1. MnIr2S4 (Pnma): ML-r2SCAN + SOC conduction spin splitting 0.0 meV